Machine-learned estimates follow: all values approximate what the named method would give, and none is a calculation or measurement. Some random noise has been added.

The estimated HSE06 prediction for the incremental binding energy (separate cluster and interstitial minus the combined complex, all neutral) of the vacancy-dopant cluster Sb4V in Ge after capturing interstitial N is 1.0 eV.
Estimated r2SCAN+rVV10 | a film of Cr(110) on Fe2P-type Pd2Si(11-21) with 0.44 ML of S at the interface (remark: this method has passed no lab check, and failed one on pairs that react) | relaxed adhesion energy (work per area to split the interface, minimized over which surface keeps the impurity) | 0.9 J/m2
According to estimated HSE06, the defect-defect binding energy for the first-neighbour pair formed by a single Te atom replacing O and a vacancy on the O sublattice in InGaZnO4 (P2/m) (remark: all defects neutral) equals 0.3 eV.
Question: For La2O3 (P-3m1) with As on the O sublattice sitting right next to Ti at an interstitial site (remark: all defects neutral), what is the pair binding energy in estimated HSE06? Answer: 3.72 eV.
Result for a pair of adjacent defects in SiGe, ordered as zinc blende (the real alloy is random) comprising the Li-on-Ge substitution and one Sb atom in place of a host Ge atom, estimated HSE06 level, complex binding energy (sum of the two neutral formation energies minus that of the neutral pair): 1.5 eV.
For an interstitial Ti atom added to a vacancy decorated with three Bi on adjacent substitutional sites in Ge (Fd-3m) (remark: all defects neutral), the interstitial trapping energy at the estimated HSE06 level of theory is about 1.4 eV.
